Estimated by a model fitted to DFT

F-43m AlP(100) on I-42d ZnSiAs2(100) by ML-estimated r²SCAN+rVV10 => work of separation 1.83 J/m²
P4/mmm MnPt(101) on I-42d AgInTe2(001) by ML-estimated r²SCAN+rVV10 (remark: this method failed a lab check: work of separation) => work of separation 1.43 J/m²
orthorhombic KAuO$_{2}$(010) grown on tetragonal ZnGeAs$_{2}$(101) by ML-estimated r²SCAN+rVV10 => work of separation 0.33 J/m²
tetragonal ZrH$_{2}$(101) grown on tetragonal MgH$_{2}$(101) by ML-estimated r²SCAN+rVV10 (remark: this method failed a lab check: work of separation) => work of separation 1.43 J/m²